compound; space group; system; method; diffusion barrier [eV]
boron (B); Fd-3m, no. 227; migration of the B vacancy, path: the easiest; ML-r2SCAN on a learned potential's paths; 1.83